Machine-learning estimates, not calculations

Within ML-HSE06, the Hf interstitial in the +1 charge state in Ge (Fd-3m) (diamond-cubic) is found to have an energy barrier for diffusion (excluding formation) of 1.93 eV.
As on Ta moving with a neighbouring V_Ta in rock-salt TaC was studied in ML-predicted r2SCAN, where its migration barrier equals 4.58 eV.
Within surrogate r2SCAN, vacancy-assisted Zn on Ti sites (with V_Ti) [-6] in TiO2 (rutile) is found to have a migration enthalpy of 1.6 eV.
Within ML-predicted r2SCAN, Fe in interstitial configuration in the 0 charge state in ZrO2 (P42/nmc) (tetragonal) is found to have a migration enthalpy of 1.46 eV.
The Re_In-V_In pair in charge state -1 in In2O3 (Ia-3) (bixbyite) was studied in ML-HSE06, where its migration barrier equals 3.06 eV.
Cd_int(0) in zinc-blende GaSb was studied in ML-estimated r2SCAN, where its migration barrier equals 0.75 eV.
Within estimated r2SCAN, O-site P with an adjacent O vacancy in the +1 charge state in HfSiO4 (zircon-type) is found to have a diffusion barrier of 2.54 eV.
The -2 state of vacancy-mediated Nb_Zn (V_Zn partner) in ZnSe (F-43m) (zinc-blende) was studied in estimated r2SCAN, where its diffusion barrier equals 1.65 eV.
Be_Au + V_Au complex in fcc Au was studied in ML-predicted r2SCAN, where its long-range migration barrier equals 0.32 eV.
Within surrogate HSE06, migration of interstitial silver in ZrSiO4 (I41/amd) (zircon-type, charge +2) is found to have a hopping barrier for long-range diffusion of 0.28 eV.
Within ML-r2SCAN, O interstitial in TiSi2 (C54) is found to have an activation energy for migration of 1.05 eV.
Within ML-r2SCAN, the +1 state of the interstitial Co atom in rutile GeO2 is found to have a migration barrier of 0.51 eV.
Interstitial W diffusion in Y2O3 (Ia-3) (bixbyite, charge +3) was studied in ML-predicted r2SCAN, where its migration barrier equals 2.1 eV.
Within surrogate HSE06, P interstitial in charge state +3 in MoS2 (P63/mmc) (bulk 2H) is found to have a migration barrier of 1.43 eV.
Hf on interstitial sites with charge +1 in BAs (F-43m) (zinc-blende) was studied in surrogate HSE06, where its hopping barrier for long-range diffusion equals 3.02 eV.
Within ML-estimated r2SCAN, the Mo interstitial in the +6 charge state in Al2O3 (θ-phase) is found to have a migration barrier of 2.31 eV.
The -2 state of vacancy-mediated Si_Zn (V_Zn partner) in wurtzite ZnO was studied in surrogate r2SCAN, where its migration energy equals 2.05 eV.
Within estimated r2SCAN, migration of interstitial N in Ga2O3 (C2/m) (β-phase, charge 0) is found to have a diffusion barrier of 1.2 eV.
Within ML-estimated r2SCAN, C_Si–V_Si pair with charge +2 in Si (diamond-cubic) is found to have a migration barrier of 2.49 eV.
Within ML-estimated r2SCAN, In on Si moving with a neighbouring V_Si in CoSi2 (fluorite-type) is found to have a migration barrier of 2.15 eV.
Se_i, q = +2 in wurtzite GaN was studied in surrogate r2SCAN, where its activation energy for migration equals 1.17 eV.
Within ML-predicted r2SCAN, the +1 state of Sb on interstitial sites in Sc2O3 (bixbyite) is found to have an activation energy for migration of 1.23 eV.
Within ML-estimated HSE06, C migration by the interstitial mechanism in ZnTe (F-43m) (zinc-blende, charge +2) is found to have a hopping barrier for long-range diffusion of 0.89 eV.
The 0 state of vacancy-assisted O on As sites (with V_As) in AlAs (zinc-blende) was studied in surrogate r2SCAN, where its migration barrier equals 2.63 eV.